crystal  space group  case  method  remark  result
Zn0.3125Mg0.6875Te/CdTe, coherently strained to (001)-oriented GaAs  -  -  ML-HSE06 with spin–orbit coupling  this method failed a lab check  hole barrier from Zn0.3125Mg0.6875Te into CdTe -0.6 eV
film of IrGa on Si (100)  -  -  ML-r2SCAN with HSE06 band edges  this method failed a lab check  Φ_Bn 0.6 eV
amorphous titanium germanium tellurium strontium oxide (Ti0.35Ge0.32Te0.21Sr0.12O1.88)  -  -  ML-r2SCAN+rVV10  a learned potential made the glass  ΔE_f -2.3 eV atom⁻¹
LiPaTe3WO15  R-3c  -  ML-HSE06  -  predicted VBM–CBM gap 3.7 eV
a-Ta0.6Al0.4O2.1 on Ge  -  -  ML-r2SCAN with hybrid band edges  a learned potential made the glass; this method failed a lab check  conduction band offset (CBO, barrier for electrons) 2.1 eV
ordered MgGe0.5Si0.5As2  I-42m  (1 0 1) surface plane  ML-r2SCAN+rVV10  -  E_vac − E_VBM 4.8 eV
K2CuSe2  Immm  -  ML-r2SCAN and r2SCAN+rVV10  -  static dielectric constant 8
Rb2Sc2Te5Se2  Cc  -  ML-HSE06  -  predicted VBM–CBM gap 1.1 eV